Estimates for ideal, clean interfaces

## TaB (010)/Pt$_2$Si (112) stack
ML-estimated r²SCAN+rVV10 results
work of separation W$_{sep}$: 4.4 J/m2

## Au (111)/TiAl (001) stack
ML-estimated r²SCAN+rVV10 results
work of separation W$_{sep}$: 4.03 J/m2

## monoclinic MoO$_2$ (010)/Pb (111) stack
ML-estimated r²SCAN+rVV10 results
work of separation W$_{sep}$: 0.75 J/m2

## Ag (001) on top of AlN (10$\bar{1}$0) (wurtzite structure)
ML-estimated r²SCAN+rVV10 results
remark: this method failed its lab check
work of separation W$_{sep}$: 1.5 J/m2

## AlB$_2$ (10$\bar{1}$1)/Ca (100) stack
ML-estimated r²SCAN+rVV10 results
work of separation W$_{sep}$: 1.94 J/m2

## Sr$_3$Sn$_2$O$_7$ (100)/IrP$_3$ (100) stack
ML-estimated r²SCAN+rVV10 results
work of separation W$_{sep}$: 1.22 J/m2

## MoSi$_2$ (001)/BiOCl (001) stack
ML-estimated r²SCAN+rVV10 results
remark: this method failed a lab check: work of separation
work of separation W$_{sep}$: 0.43 J/m2

## Fd-3m LaRh2(111) on F-43m ZnS(110)
ML-estimated r²SCAN+rVV10 results
remark: this method failed a lab check: work of separation
work of separation W$_{sep}$: 1.51 J/m2

## Fm-3m Pd(100) on I4/mmm SnF4(001)
ML-estimated r²SCAN+rVV10 results
remark: this method failed a lab check: work of separation
work of separation W$_{sep}$: 0.45 J/m2

## tetragonal MoO$_2$ (100)/MoB$_2$ (10$\bar{1}$4) stack
ML-estimated r²SCAN+rVV10 results
work of separation W$_{sep}$: 2.09 J/m2

## P63/mmc Ti2AlC(0001) on C2/m In2Si2O7(110)
ML-estimated r²SCAN+rVV10 results
remark: this method failed a lab check: work of separation
work of separation W$_{sep}$: 3.72 J/m2

## LaCuO$_3$ (01$\bar{1}$2)/Cu$_2$ZnSnS$_4$ (001) stack
ML-estimated r²SCAN+rVV10 results
remark: this method failed a lab check: work of separation
work of separation W$_{sep}$: 2.05 J/m2